formula, theory, remark, ideal work of separation (W_sep) [J m-2]
Fe(110) on Sr-ended SrHfO3(010) (orthorhombic perovskite structure), ML-r2SCAN+rVV10, this method failed a lab check, 1.24